Formula & Symmetry & Theory & sub-bandgap reflectance \\
\hline
Sb2Se2BrCl & #40 & ML-HSE06 hybrid DFT & 0.238 \\
Fr3OI & #38 & ML-r2SCAN and r2SCAN+rVV10 & 0.090 \\
K2Li3LaO4 & #14 & ML-HSE06 hybrid DFT & 0.074 \\
SrAg2SiTeS3 & #4 & ML-r2SCAN meta-GGA & 0.188 \\
BaAg2GeSe4 & Pmn21 & ML-HSE06 hybrid DFT & 0.186 \\
NaCoF5 & P21 & ML-r2SCAN+U and HSE06 & 0.0492 \\
Zn2Mg5Si8O22F2 & #12 & ML-r2SCAN meta-GGA & 0.0532 \\
Ga2ScCrO6 & #146 & ML-r2SCAN+U and HSE06 & 0.119 \\
Gd3CuO6 & #38 & ML-HSE06 hybrid DFT & 0.135 \\
TlBiSe2S2F10 & #8 & ML-HSE06 hybrid DFT & 0.071 \\
LaYB2O6 & #2 & ML-r2SCAN meta-GGA & 0.088 \\
Sr3Ta6Ti4O26 & #189 & ML-HSE06 hybrid DFT & 0.126 \\
LiGaTeS & #24 & ML-HSE06 hybrid DFT & 0.161 \\
LaCrSbO6 & #9 & ML-r2SCAN meta-GGA & 0.139 \\
KC2N7O6 & #2 & ML-r2SCAN meta-GGA & 0.0519 \\
La2O2(SeO3) & #7 & ML-r2SCAN meta-GGA & 0.102 \\
KPbIO6 & #182 & ML-HSE06 hybrid DFT & 0.076 \\
Mg3Co8SbO18 & #136 & ML-r2SCAN+U and HSE06 & 0.156 \\
K2CaCdSi3As6 & P2 & ML-r2SCAN meta-GGA & 0.225 \\
Ca2MgF6 & #64 & ML-HSE06 hybrid DFT & 0.0316 \\
RbNaCr2Te4S16 & #15 & ML-r2SCAN+U and HSE06 & 0.177 \\
LiSrBO3 & #14 & ML-r2SCAN meta-GGA & 0.0643 \\
RbSbAl2O6 & #9 & ML-HSE06 hybrid DFT & 0.0574 \\
BiGa3O6 & C2/c & ML-r2SCAN meta-GGA & 0.123 \\
Al5Ga15Sb8P4Se3S9 & #25 & ML-r2SCAN meta-GGA & 0.237 \\
CdAl2Te2Se2 & #1 & ML-r2SCAN and r2SCAN+rVV10 & 0.188 \\
Dy4Ag4Te3SeS4 & #166 & ML-HSE06 hybrid DFT & 0.223 \\
Zn3PN & #127 & ML-HSE06 hybrid DFT & 0.278 \\
FeRhS3 & #62 & ML-r2SCAN meta-GGA & 0.413 \\
BaAg2GeSeS3 & P1 & ML-r2SCAN meta-GGA & 0.183 \\
Cs4NiBr6 & #167 & ML-HSE06 hybrid DFT & 0.0676 \\
Ba3Se2S & P-3m1 & ML-HSE06 hybrid DFT & 0.131 \\